ML-DFT (r2SCAN) predicts that a film of W on AlN (0001) has a γ_int of 3.4 J m-2.

ML-DFT (r2SCAN) gives V3Sn on GaSb(001) a γ_int of 0.9 J m-2.

ML-DFT (r2SCAN) predicts that a film of TiCu2Al on ZnS (001) has a γ_int of 0.5 J m-2.

ML-DFT (r2SCAN) predicts that a film of YAs on 3C-SiC (001) has a γ_int of 2.4 J m-2.

ML-DFT (r2SCAN) predicts that a film of PtSi on H-terminated diamond (111) has a γ_int of 0.3 J m-2.

ML-DFT (r2SCAN) gives a film of VN on AlGaN2 (10-10) a γ_int of 1.5 J m-2.

ML-DFT (r2SCAN) predicts that a film of ScRu on Si (001), with Y segregated at the interface has a γ_int of -0.8 J m-2.

ML-DFT (r2SCAN) predicts that a film of La3In on InAs (001) has a γ_int of -2.4 J m-2.

ML-DFT (r2SCAN) gives a film of ScGa2 on β-Ga2O3 (001) a γ_int of -0.6 J m-2.

ML-DFT (r2SCAN) gives a film of TaV2 on Si (111), with P segregated at the interface a γ_int of -0.2 J m-2.

ML-DFT (r2SCAN) gives a film of Rh3Se8 on Ge (001) a γ_int of 0.5 J m-2.

ML-DFT (r2SCAN) gives HfN on CdS(0001) a γ_int of 0.1 J m-2.